Surrogate-model predictions

zircon-type HfSiO4, 1NN complex of Mn substituting for Si with a single Ti atom replacing Hf / estimated HSE06 (remark: shallow levels aren't counted) / position of the +2/+1 level above the VBM 0.63 eV
α-Al2O3, interstitial H next to a N_i interstitial / estimated HSE06 (remark: shallow levels aren't counted) / position of the 0/-2 level above the VBM 6.49 eV